Compound & Symmetry & System & Method & Result \\
\hline
Nb2Fe5B4 & Fmmm & - & ML-r2SCAN & spin polarisation of the current 5 % \\
Cu5K2Si4O14 & #2 & - & ML-r2SCAN+U & maximum on-site magnetic moment 0.70 μ_B \\
Bi2EuO4I & #123 & - & ML-r2SCAN and HSE06 & lattice contribution to the permittivity ε_latt 19.7 \\
Hf3CuGe6Pt27 & #156 & - & ML-r2SCAN & average interband ε₂ between 800 and 2500 nm 36.1 \\
WAg6Co3Hf6 & #12 & - & ML-r2SCAN & log-log slope of magnetic moment versus volume 3.66 \\
Ag2CuGa2Ba3O8 & #123 & T = 300 K & ML-r2SCAN & median mean free path of heat-carrying phonons 6.9 nm \\
Th3Hf2Li40O30 & #1 & - & ML-r2SCAN & effective mass of holes in the c direction 6.3 m0 \\
Au2BaTe2S6 & #2 & - & ML-r2SCAN+rVV10 shifted to the HSE06 gap & photon energy at which the direct absorption coefficient reaches 1 μm⁻¹ 2.55 eV \\